Estimates for ideal, clean interfaces

formula, functional, remark, work of separation [J/m²]
cobalt monosilicide (100) deposited on HfIr3 (100), surrogate r²SCAN+rVV10, -, 4.74
Pt3Sn(111) on NbN(001) (rock salt structure), surrogate r²SCAN+rVV10, "this method has passed no lab check, and failed one on pairs that react", 2.41
I4/mcm CuAl2(110) on Fddd SrN6(001), surrogate r²SCAN+rVV10, this method failed a lab check: work of separation, 0.71
zinc gallium telluride (100) deposited on MgMoN2 (10-12), surrogate r²SCAN+rVV10, -, 0.86
LiGa (111) deposited on KErS2 (10-11), surrogate r²SCAN+rVV10, this method failed a lab check: work of separation, 0.73
Pm-3m HoHg(110) on Pm-3m VRh3(100), surrogate r²SCAN+rVV10, -, 3.66
platinum manganese (110) deposited on Ga4GeO8 (001), surrogate r²SCAN+rVV10, this method failed a lab check: work of separation, 1.83
PdP2O6 (210) deposited on lanthanum oxytelluride (102), surrogate r²SCAN+rVV10, -, 1.32
cubic cadmium sulfide (100) deposited on lanthanum fluoride selenide (10-10), surrogate r²SCAN+rVV10, -, 0.8
cadmium (0001) deposited on Sm2O2Se (01-11), surrogate r²SCAN+rVV10, this method failed a lab check: work of separation, 0.52
thorium (100) deposited on trigonal lanthanum oxide (0001), surrogate r²SCAN+rVV10, this method failed a lab check: work of separation, 1.54
gallium (010)–Sr-terminated strontium hafnate (101) interface, surrogate r²SCAN+rVV10, this method failed a lab check: a work of adhesion's change between two substrates, 0.91
Ru(0001) on TiN(001) (rock salt structure), surrogate r²SCAN+rVV10, "this method has passed no lab check, and failed one on pairs that react", 2.77
NdGa2 (10-12) deposited on NaMgAs (001), surrogate r²SCAN+rVV10, this method failed a lab check: work of separation, 1.03
Nb3B2 (110) deposited on HfPdSn (110), surrogate r²SCAN+rVV10, this method failed a lab check: work of separation, 4.03
Zr3Si (110) deposited on magnesium titanate (01-12), surrogate r²SCAN+rVV10, this method failed a lab check: work of separation, 2.54
Ce(111) on MoSi2(001) (molybdenum disilicide structure), surrogate r²SCAN+rVV10, "this method has passed no lab check, and failed one on pairs that react", 3.24
Imm2 Cu2SnTe3(010) on Fd-3m Si(111), surrogate r²SCAN+rVV10, this method failed a lab check: work of separation, 1.5
Ru(0001) on VSi-ended V3Si(001) (A15 structure), surrogate r²SCAN+rVV10, "this method has passed no lab check, and failed one on pairs that react", 5.77
CuZn(110) on Re-ended ReB2(0001) (rhenium diboride structure), surrogate r²SCAN+rVV10, "this method has passed no lab check, and failed one on pairs that react", 3.95
I4/mmm HfH2(101) on P-31m Ta2N(0001), surrogate r²SCAN+rVV10, -, 3.67
NaTmS2 (0001) deposited on tetragonal barium titanate (100), surrogate r²SCAN+rVV10, -, 0.91
boron (10-11) deposited on zinc metatitanate (0001), surrogate r²SCAN+rVV10, -, 3.09
YIr2 (111) deposited on YAg (111), surrogate r²SCAN+rVV10, -, 4.32